Estimates from a network trained on simulations for materials that may not exist (not simulated directly)

Formula  Space group  System  Theory  VBM depth below vacuum [eV]
KPCl6  No. 216  (211) surface  ML-r²SCAN+rVV10  7.03
LiAlSe2  I-42d  (110) surface  ML-r²SCAN+rVV10  6.39
LuTlGa2Se5  No. 160  (11-20) surface  ML-r²SCAN+rVV10  5.49
Cs2SrCd2O4  No. 12  (20-1) surface  ML-r2SCAN  2.99
Cs2Ge2Te5  No. 15  (100) surface  ML-r²SCAN+rVV10  4.59
YCrN3  No. 12  (111) surface  ML-r2SCAN  4.84
SrGeWO6  No. 149  (11-20) surface  ML-r2SCAN  7.34
GaO(OAg)  No. 31  (010) surface  ML-r²SCAN+rVV10  5.26
double perovskite Ba2ScOsO6  -  (311) surface  ML-r²SCAN+rVV10  3.39
LiThSbO  No. 129  (101) surface  ML-r2SCAN  3.46
CrHf2TaO8  Immm  (010) surface  ML-r2SCAN  6.38
CaMnCdP2  No. 10  (11-1) surface  ML-r2SCAN  4.00
Cs2SnBi2  No. 72  (010) surface  ML-r²SCAN+rVV10  2.67
LiMg4YbF12  No. 109  (110) surface  ML-r2SCAN  8.25
BiTa3O9  No. 62  (011) surface  ML-r2SCAN  6.65
Zn4TeSe2S  No. 121  (102) surface  ML-r2SCAN  5.87
ZnIr2S4  No. 12  (101) surface  ML-r2SCAN  5.14
GaGeS  No. 166  (0001) surface  ML-r²SCAN+D4  5.04
NaNbO2  No. 194  (10-12) surface  ML-r²SCAN+rVV10  3.03
CdGa2O4  I-4  (100) surface  ML-r2SCAN  6.92
BeSb2O6  No. 136  (103) surface  ML-r2SCAN  7.77
LiMoSb2O8  Cmmm  (010) surface  ML-r²SCAN+rVV10  6.11
Gd2Sc3O7  No. 11  (001) surface  ML-r2SCAN  3.52
NaTaO2  P63/mmc  (0001) surface  ML-r2SCAN  2.61
LaSbO4  I212121  (102) surface  ML-r2SCAN  6.42
MgCdO2  No. 11  (101) surface  ML-r²SCAN+U+rVV10  5.35
Ca2OTe  No. 2  (-111) surface  ML-r2SCAN  4.45
Mg3WN4  P-1  (100) surface  ML-r2SCAN  4.81
CaAs2O6N2H6  No. 14  (110) surface  ML-r²SCAN+rVV10  6.65
chalcopyrite-type LiPN2  -  (110) surface  ML-r²SCAN+rVV10  6.29
K4Au3I  C2/c  (001) surface  ML-r2SCAN  3.61
Ge5Si3O16  No. 152  (10-10) surface  ML-r2SCAN  8.15